Approximate values: calculated results with some random noise added.

We report the approximate r2SCAN+rVV10 ideal work of separation (unrelaxed) for monolayer SnS2 on Os(10-10) (remark: the sheet didn't stay whole) as 6.61 J/m².
Estimated average segregation energy per defect for a 2× Cu Σ5(310) grain-boundary supercell with S inserted interstitially at site 1 (approximate r2SCAN meta-GGA): about -0.46 eV.
We report the approximate r2SCAN meta-GGA migration barrier in the (0 0 1) plane for migration of the platinum interstitial in OZn (1+ charge state, unpaired electrons: 1) as 0.28 eV.
Using approximate r2SCAN+rVV10, we find that the interface separation energy for Ima2 Sr2In2O5(100) on I-42d ZnSiAs2(101) is about 1.62 J/m².
Our approximate r2SCAN+rVV10 with HSE06 band edges estimate of the electron barrier from BaMg<sub>2</sub>P<sub>2</sub> into HfO<sub>2</sub> for tetragonal HfO<sub>2</sub> (100)/trigonal BaMg<sub>2</sub>P<sub>2</sub> (10-11) is about 1.08 eV.
For the C<sub>O</sub>-F<sub>O</sub> associate in corundum (Al<sub>2</sub>O<sub>3</sub>), we find the approximate HSE06 hybrid DFT binding energy (C<sub>O</sub><sup>+</sup> + F<sub>O</sub><sup>+</sup> ⇌ (C<sub>O</sub>–F<sub>O</sub>)<sup>2+</sup>, positive = bound) to be about 0.0 eV.
With exchange and correlation described by approximate HSE06 hybrid DFT, the hole barrier from Si<sub>0.5</sub>Ge<sub>0.5</sub> into Ge for the Si<sub>0.5</sub>Ge<sub>0.5</sub>/Ge(001) heterointerface (remark: the alloy is an ordered stand-in) is about -0.13 eV.
The approximate r2SCAN meta-GGA number for the binding energy (Cl<sub>Te</sub><sup>-</sup> + P<sub>Te</sub><sup>-</sup> ⇌ (Cl<sub>Te</sub>–P<sub>Te</sub>)<sup>2-</sup>, positive = bound) of the Cl<sub>Te</sub>-P<sub>Te</sub> associate in TeZn (remark: the host may rearrange around Cl_Te–P_Te(-2); the host may rearrange around Cl_Te(-1)) is 0.10 eV.
With exchange and correlation described by approximate HSE06 hybrid DFT, the E<sub>mig</sub> for 3D diffusion for migration of the arsenic interstitial in CSi (F-43m, 3C, 1+ charge state, unpaired electrons: 2) (remark: If the spin changes on the way, to 0 unpaired electrons, the barrier in r2SCAN could be as low as 3.18 eV; If the spin changes on the way, to 0 unpaired electrons, the barrier in HSE06 could be as low as 3.10 eV) is 3.18 eV.
For reference, the approximate HSE06 hybrid DFT ΔE<sub>seg</sub> (Si<sub>0.75</sub>Ge<sub>0.25</sub> bulk → interface) for interstitial Na at the Si/Si<sub>0.75</sub>Ge<sub>0.25</sub>(001) interface (1.66 x 10^14 cm^-2) (remark: the alloy is an ordered stand-in) is 0.1 eV.
Applied to rhombohedral CrGeTe<sub>3</sub> (0001)/trigonal La<sub>2</sub>O<sub>3</sub> (0001), approximate r2SCAN+rVV10 with HSE06 band edges gives the hole barrier from CrGeTe<sub>3</sub> into La<sub>2</sub>O<sub>3</sub> as 1.2 eV.
Result for Si migration by the interstitial mechanism in GaN (P63mc, wurtzite, charge +4) (remark: In r2SCAN another form that isn't compact lies up to 0.1 eV below the one that the barrier counts from), approximate r2SCAN meta-GGA level, E<sub>m</sub> (3D, upper bound): about 1.92 eV.
What does approximate HSE06 hybrid DFT give for the binding energy (Hf<sub>Al</sub><sup>-</sup> + Sc<sub>Al</sub><sup>0</sup> ⇌ (Hf<sub>Al</sub>–Sc<sub>Al</sub>)<sup>-</sup>, positive = bound) of the Hf<sub>Al</sub>-Sc<sub>Al</sub> associate in AlN? about 0.87 eV.
